A fitted model's guesses for materials that may not exist (not simulated directly):

At the ML-hybrid DFT (HSE06) level, interstitial Cd in CdBeSe2 [I-42d] (remark: further charges may be stable) shows a transition level ε(+1/0) measured from the VBM of 2.28 eV.

According to ML-DFT (r2SCAN), Au4 Ba2 Ga1 Si3 [P-4m2, No. 115] has a B_0 of 82 GPa.